Neural-network predictions for possibly hypothetical materials.

Within ML-r2SCAN+rVV10, Fm-3m NbN(100) on Pnma PtGe(011) (remark: this method failed a lab check) is found to have a separation work of 1.54 J/m^2.

the ZnSnCuO₄ (112̄0) surface (R3m, no. 160) was studied in ML-DFT-r2SCAN, where its E_vac − E_VBM equals 5.75 eV.

The (12-1) surface of Li5Ag(PO4)2 (Pm) was studied in ML-DFT-r2SCAN, where its surface energy per unit area equals 0.56 J/m^2.

Within ML-DFT-HSE06, amorphous Se92Al8 oxide (remark: a learned potential made the glass) is found to have a predicted band gap (tail states included) of 4.27 eV.

Within ML-DFT-r2SCAN, LaBGe₂O₇ (P1̄, no. 2) is found to have a modulus of rigidity of 59 GPa.

Pnma Fe3C(010) on Fd-3m C(110), fit 2 was studied in ML-r2SCAN+rVV10 with HSE06 band edges (remark: this method failed a lab check), where its Schottky barrier to the conduction band equals 4.33 eV.

Within ML-DFT-r2SCAN, a neutral vacancy on the Ta sublattice in TaRu (Fd3̄m, no. 227) (Ta-rich conditions) is found to have a formation energy E_f of 1.52 eV.

A vacancy on the Se sublattice in K₃CeY₂Se₆ (C2/m, no. 12) (in the growth limit that most favours this defect) was studied in ML-r2SCAN+rVV10 with HSE06 band edges (remark: further charges may be stable), where its formation energy with the Fermi level at midgap equals 1.04 eV.

Within ML-DFT-r2SCAN, the Ba₃La₂Y₁₀Mg₁₈Zn₂₇ (101) surface (Pmm2, no. 25) is found to have a r2SCAN-calculated hydrogen adsorption energy ΔE_H of -0.86 eV.

Within ML-DFT-r2SCAN, the LiBe₄P₃ (010) surface (Cmcm, no. 63) is found to have an E_vac − E_VBM of 4.51 eV.

The (110) surface of ZrInGe2 (Cmcm) was studied in ML-DFT-r2SCAN, where its E_vac − EF equals 4.19 eV.

Within ML-DFT-r2SCAN, Ca2YZn4Si4 (Immm) is found to have a modulus of rigidity of 54 GPa.

the InAlAs (In content 62.5%)/In₀.₁₂₅Ga₀.₈₇₅As₀.₃₁₂₅Sb₀.₆₈₇₅ heterojunction, pseudomorphic on InP(001) was studied in ML-HSE06 with spin–orbit coupling (remark: this method failed a lab check), where its CBO (In₀.₁₂₅Ga₀.₈₇₅As₀.₃₁₂₅Sb₀.₆₈₇₅ relative to In₀.₆₂₅Al₀.₃₇₅As) equals 0.18 eV.

Within an ML model of a dielectric-dependent hybrid with spin–orbit coupling, PbSnO3/NaTa0.5Sb0.5O3 on SrTiO3(001) (remark: this method failed a lab check) is found to have a VBO (PbSnO₃ relative to NaTa₀.₅Sb₀.₅O₃) of 1.22 eV.

Within ML-DFT-r2SCAN, the MgCu₂O₃ (001) surface (Cmmm, no. 65) is found to have a surface energy per unit area of 0.87 J/m^2.

TaNbAs₂O₁₀ (Pca2₁, no. 29) was studied in ML-DFT-HSE06, where its predicted E_gap equals 4.41 eV.

Within ML-DFT-r2SCAN, the (Ti_Zr + Zr_Ti) defect complex in ZrTi₁₇N₁₃ (P4/mmm, no. 123) (charge: 0) is found to have an antisite pair formation energy (nearby sites) of -0.31 eV.

Within ML-r2SCAN+rVV10 with HSE06 band edges, BiOCl(001) with a Pt(001) overlayer is found to have a Schottky barrier to the conduction band of 0.32 eV.

Ta₂MoN (Amm2, no. 38) was studied in ML-DFT-r2SCAN, where its intraband plasma frequency equals 4.82 eV.

Within ML-DFT-r2SCAN, the Li₃Ti₅O₈ (301̄) surface (C2, no. 5) is found to have a r2SCAN-calculated hydrogen adsorption energy ΔE_H of -0.38 eV.

Si₀.₄₉Zr₀.₂₂Ba₀.₂₂Zn₀.₀₇O₁.₇₁ glass was studied in ML-r2SCAN+rVV10 (remark: a learned potential made the glass), where its ρ equals 3.96 g/cm3.

Within ML-DFT-HSE06, the Li₂Ca₂SiTe (100) surface (P2₁/c, no. 14) (from the bulk band edges) is found to have an E_vac − E_VBM of 2.61 eV.

The (11-1) surface of AgCdVO4 (C2/c) was studied in ML-DFT-r2SCAN, where its surface energy per unit area equals 0.59 J/m^2.

Within ML-r2SCAN+rVV10, Si₃As₂Se₃ (R3̄m, no. 166) is found to have a bulk modulus of 37.7 GPa.